According to ML-hybrid DFT (HSE06), AuBiRb₂ (Cc) has an estimated E_gap of 1.42 eV.
According to ML-hybrid DFT (HSE06), B₂₄Cr₃Ga₃Nb₉Ni (R3̄) has an estimated E_gap of 0.00 eV.
At the ML-GW (G0W0@r²SCAN) level, As₂BeNa₂Sn (P3m1) shows an estimated E_gap of 1.39 eV.
According to ML-hybrid DFT (HSE06), CoSc6AlO12 (R-3) has an estimated E_gap of 4.53 eV.